Task: estimate the ML-r²SCAN+rVV10 result for K₂Ba₂AsP (space group P4mm, #99).
Answer: electron mass (in the ab plane) 0.3 m_e

Q: What does ML-r²SCAN+rVV10 give for HgGa₂Te₂ (space group R-3m, #166)?
A: The electron mass (in the ab plane) is 0.25 m_e.

Task: estimate the ML-r²SCAN+U result for Al₂Ni₂O₅ (space group P4/mmm, #123).
Answer: electron mass (in the ab plane) 0.8 m_e

Q: What does ML-r2SCAN meta-GGA give for La4Gd3DyI8O8 (space group P3m1)?
A: The electron mass (in the ab plane) is 5 m_e.

Task: estimate the ML-r²SCAN+U+rVV10 result for Ag₂FeCl₄ (space group I-42m, #121).
Answer: electron mass (in the ab plane) 0.5 m_e

Q: What does ML-r2SCAN meta-GGA give for Ba₃Y₂MoO₉ (space group P-3m1, #164)?
A: The electron mass (in the ab plane) is 1.4 m_e.

Q: What does ML-r²SCAN+rVV10 give for K₂SiCl₅F (space group I4mm, #107)?
A: The electron mass (in the ab plane) is 0.5 m_e.

Task: estimate the ML-r2SCAN meta-GGA result for Ca2TiO3F2 (space group P4/nmm).
Answer: electron mass (in the ab plane) 0.9 m_e

Task: estimate the ML-r2SCAN meta-GGA result for Rb₃CaCd₂F₉ (space group P-3m1, #164).
Answer: electron mass (in the ab plane) 0.5 m_e

Q: What does ML-r2SCAN meta-GGA give for Ba₅I₃O₁₅(NO₃) (space group P6₃cm, #185)?
A: The electron mass (in the ab plane) is 2.1 m_e.

Task: estimate the ML-r2SCAN meta-GGA result for LaZnAsO (space group R-3m, #166).
Answer: electron mass (in the ab plane) 0.4 m_e

Task: estimate the ML-r²SCAN+U result for FeAlWO₆ (space group P-31c, #163).
Answer: electron mass (in the ab plane) 5 m_e

Q: What does ML-r²SCAN+U give for CsUCl₆ (space group R-3, #148)?
A: The electron mass (in the ab plane) is 11 m_e.

Q: What does ML-r²SCAN+rVV10 give for NaCaYBr₆ (space group P-31c, #163)?
A: The electron mass (in the ab plane) is 3 m_e.

Task: estimate the ML-r²SCAN+U result for FeGaSeO₆ (space group P-31c, #163).
Answer: electron mass (in the ab plane) 4 m_e

Task: estimate the ML-r²SCAN+U result for Ba₂Cr₂CdMo₂O₁₂ (space group I4/mmm, #139).
Answer: electron mass (in the ab plane) 1.5 m_e

Q: What does ML-r2SCAN meta-GGA give for RaOsF₆ (space group R-3m, #166)?
A: The electron mass (in the ab plane) is 30 m_e.

Q: What does ML-r2SCAN meta-GGA give for CaLaMgTaO₆ (space group I-4, #82)?
A: The electron mass (in the ab plane) is 2.8 m_e.

Task: estimate the ML-r²SCAN+rVV10 result for Bi₂Te₉P₆S₃ (space group P-3m1, #164).
Answer: electron mass (in the ab plane) 0.17 m_e

Task: estimate the ML-r²SCAN+rVV10 result for Mg2CdSrS4 (space group P4mm).
Answer: electron mass (in the ab plane) 0.3 m_e

Q: What does ML-r²SCAN+rVV10 give for Cs₂TlH₃Br₆ (space group I4/mcm, #140)?
A: The electron mass (in the ab plane) is 0.5 m_e.

Task: estimate the ML-r2SCAN meta-GGA result for BaZrWO₆ (space group P-31c, #163).
Answer: electron mass (in the ab plane) 2.5 m_e

Q: What does ML-r2SCAN meta-GGA give for RaCuGe₂O₆ (space group I4/mmm, #139)?
A: The electron mass (in the ab plane) is 9 m_e.

Task: estimate the ML-r²SCAN+rVV10 result for Na3Ca3AlP4 (space group P63mc).
Answer: electron mass (in the ab plane) 0.5 m_e